ML-r²SCAN predicts that a neutral Si vacancy in Ba2SnSi2O7 (P-421m) (Si-rich) has a change in net magnetisation of 0.03 μ_B.

ML-r²SCAN gives a neutral Se vacancy in La2Se2S (C2/m) (Se-rich) a change in net magnetisation of 0.00 μ_B.